Machine-learning estimates, not calculations

Compound	Method	Remark	Work of separation W$_{sep}$ [J/m2]
rhombohedral La$_4$Ti$_3$O$_{12}$(0001) on top of ilmenite-type CaSnO$_3$(0001)	surrogate r2SCAN+rVV10	-	2
tetragonal WB(001) on top of C49 HfGe$_2$(001)	surrogate r2SCAN+rVV10	-	2.8
Fddd TiSi2(001) on P4/nmm LaCuOSe(101)	surrogate r2SCAN+rVV10	this method failed a lab check: work of separation	1.5
monoclinic ScNbO$_4$(110) on top of tetragonal Ba$_2$HfS$_4$(001)	surrogate r2SCAN+rVV10	-	0.7